Estimated by a model fitted to DFT

Zn(0001) on Ga-ended Ti2GaC(0001) (211 MAX structure) / ML-predicted r²SCAN+rVV10 (remark: this method has passed no lab check, and failed one on pairs that react) / interface separation energy: 1.72 J/m2
P-3m1 Ta2C(10-10) on F-43m BN(110) / ML-predicted r²SCAN+rVV10 (remark: this method failed a lab check: work of separation) / work of separation per unit area: 2.53 J/m2
TiSi2 (021) (Cmcm) on Tc (0001) / ML-predicted r²SCAN+rVV10 / work of separation per unit area: 4.23 J/m2
Rh2P (100) on PrScO3 (001) / ML-predicted r²SCAN+rVV10 (remark: this method failed a lab check: work of separation) / work of separation per unit area: 2.1 J/m2
YCu5 (10-10) on Cu3Al (001) / ML-predicted r²SCAN+rVV10 / work of separation per unit area: 2.99 J/m2
ZrSi2 (010) on Th (100) / ML-predicted r²SCAN+rVV10 / work of separation per unit area: 3.6 J/m2
Ag2BaS2 (10-11) on Ba2ZrO4 (001) / ML-predicted r²SCAN+rVV10 / work of separation per unit area: 0.84 J/m2
Pb (100) on Cr5B3 (001) / ML-predicted r²SCAN+rVV10 / work of separation per unit area: 2.61 J/m2
Ti3AlC (100) on YGe3 (010) / ML-predicted r²SCAN+rVV10 / work of separation per unit area: 2.87 J/m2
TiAl (101) on an orthorhombic perovskite-type CaTiO3 (100) substrate / ML-predicted r²SCAN+rVV10 (remark: this method failed a lab check: a work of adhesion's change between two substrates) / interface separation energy: 1.88 J/m2
Pt2B (0001) on Li2Te (111) / ML-predicted r²SCAN+rVV10 (remark: this method failed a lab check: work of separation) / work of separation per unit area: 1.3 J/m2
Zn (0001) on Al (100) / ML-predicted r²SCAN+rVV10 / work of separation per unit area: 1.38 J/m2
Im-3m Mo(110) on Pm-3m HfIr3(110) / ML-predicted r²SCAN+rVV10 / work of separation per unit area: 5.69 J/m2
Au (110) on Nb3Si (110) / ML-predicted r²SCAN+rVV10 / work of separation per unit area: 3.84 J/m2
FeCo (110) on CoAsS (010) / ML-predicted r²SCAN+rVV10 (remark: this method failed a lab check: work of separation) / work of separation per unit area: 2.45 J/m2
Ca (001) on a Sr-ended cubic perovskite-type SrMoO3 (001) substrate / ML-predicted r²SCAN+rVV10 (remark: this method has passed no lab check, and failed one on pairs that react) / interface separation energy: 0.75 J/m2
K(110) on ZrC(001) (rock salt structure) / ML-predicted r²SCAN+rVV10 (remark: this method has passed no lab check, and failed one on pairs that react) / interface separation energy: 0.59 J/m2
Fd-3m PrMg2(100) on P42/ncm AuI(001) / ML-predicted r²SCAN+rVV10 (remark: this method failed a lab check: work of separation) / work of separation per unit area: 1.8 J/m2
Fm-3m ErSb(100) on Pm-3m Sc3InN(100) / ML-predicted r²SCAN+rVV10 / work of separation per unit area: 2.51 J/m2
I41md NbP(001) on P4/mmm CuAu(110) / ML-predicted r²SCAN+rVV10 / work of separation per unit area: 3.67 J/m2
Sr2Nb5O9 (001) on ThCl4 (101) / ML-predicted r²SCAN+rVV10 (remark: this method failed a lab check: work of separation) / work of separation per unit area: 0.94 J/m2
W2C (010) on Li3Sb (111) / ML-predicted r²SCAN+rVV10 (remark: this method failed a lab check: work of separation) / work of separation per unit area: 2.08 J/m2
V2C (110) on Bi2Ir2O7 (110) / ML-predicted r²SCAN+rVV10 / work of separation per unit area: 5.3 J/m2
Pnma Ni2Si(001) on Ibam Ba2ZnBi2(010) / ML-predicted r²SCAN+rVV10 (remark: this method failed a lab check: work of separation) / work of separation per unit area: 1.32 J/m2